Estimated by a model fitted to DFT

Crystal; Space group; System; Method; Remark; Trap level Et − Ev (0/2−) [eV]
alpha-quartz silicon(IV) oxide; -; H_i-Fe_Si complex; ML-predicted HSE06; shallow levels aren't counted; 6.39
4H-SiC; P63mc; Al on Si's site next to Bi on Si's site; ML-estimated HSE06; shallow levels aren't counted; 2.81